Ag$_2$HgSiO$_4$(010) in Pc; ML-r²SCAN; ionization potential (IP) 5.95 eV